# Surrogate-model predictions for real and hypothetical materials

crystal, space group, system, functional, remark, defect formation enthalpy at mid-gap EF under the growth conditions most favourable to the defect [eV]
Ga2O3, C2/m, Ca on Ga's site, "an ML model of the study of a defect (r2SCAN, against HSE06's band edges, with one trapped carrier's self-interaction removed)", further charges may be stable, 1.97